{"compound": "O5 Sr1 Ti2", "space_group": "Cmmm", "method": "ML-r2SCAN meta-GGA", "compression modulus [GPa]": 175}
{"compound": "1L-HfSe2/Cd(0001) interface", "method": "ML-r2SCAN+rVV10", "rigid work of separation [J/m^2]": 0.5}
{"compound": "VNiBO4", "space_group": "Pnma", "system": "(011) surface, from the bulk band edges", "method": "ML-r2SCAN meta-GGA", "ionization potential [eV]": 4.8}
{"compound": "Ag8GaSn2", "space_group": "P21/m", "system": "(10-2) surface", "method": "ML-r2SCAN meta-GGA", "work function Φ [eV]": 4.4}